Sr2Pt3RhZn4 [P-4m2] / ML-r2SCAN / interband ε_2 at 1.5 eV 27.1
tetragonal Ag9Si2Ga [No. 123] / ML-r2SCAN / interband ε_2 at 1.5 eV 15.1
tetragonal Ta3Ir4Al [No. 123] / ML-r2SCAN / interband ε_2 at 1.5 eV 8.1
rhombohedral Ca4HfTa3N8 [No. 166] / ML-r2SCAN / interband ε_2 at 1.5 eV 0.71
triclinic ThZr3Pd28 [No. 2] / ML-r2SCAN / interband ε_2 at 1.5 eV 31.0
monoclinic Sr6Mg12Fe10Co5 [No. 5] / ML-r2SCAN / interband ε_2 at 1.5 eV 20.9
cubic Hf3CuC [No. 221] / ML-r2SCAN / interband ε_2 at 1.5 eV 17.9
monoclinic Al2Cu8SiPd6 [No. 10] / ML-r2SCAN / interband ε_2 at 1.5 eV 20.0
Ba6Ca9Au5S10 [P21/m] / ML-r2SCAN / interband ε_2 at 1.5 eV 3.11
trigonal CaInAlGe2 [No. 156] / ML-r2SCAN / interband ε_2 at 1.5 eV 6.7
tetragonal PtCu2Zn6 [No. 129] / ML-r2SCAN / interband ε_2 at 1.5 eV 15.0
monoclinic NiRuTe4 [No. 14] / ML-r2SCAN / interband ε_2 at 1.5 eV 19.6
rhombohedral La8Sc9Al3Ga4 [No. 166] / ML-r2SCAN / interband ε_2 at 1.5 eV 30.7
Mo4WC5 [Cm] / ML-r2SCAN / interband ε_2 at 1.5 eV 23.4
orthorhombic NiCu3 [No. 44] / ML-r2SCAN / interband ε_2 at 1.5 eV 24.9
orthorhombic SrCaPdPt [No. 38] / ML-r2SCAN / interband ε_2 at 1.5 eV 18.2
hexagonal Ru3Zn [No. 182] / ML-r2SCAN / interband ε_2 at 1.5 eV 57.4
tetragonal V2MnPdIr2Al2 [No. 115] / ML-r2SCAN / interband ε_2 at 1.5 eV 21.9
Th3HfSb5 [P63/mcm] / ML-r2SCAN+rVV10 / interband ε_2 at 1.5 eV 17.2
MgTi12Zn6WN5 [P2/m] / ML-r2SCAN+rVV10 / interband ε_2 at 1.5 eV 26.1
monoclinic Sr2CuAsN [No. 11] / ML-r2SCAN / interband ε_2 at 1.5 eV 2.85
tetragonal Sr2Pd3InGa4 [No. 115] / ML-r2SCAN / interband ε_2 at 1.5 eV 20.0
monoclinic Sc4Au2In5 [No. 10] / ML-r2SCAN / interband ε_2 at 1.5 eV 23.7
hexagonal Y3Au7Sn3 [No. 176] / ML-r2SCAN / interband ε_2 at 1.5 eV 26.0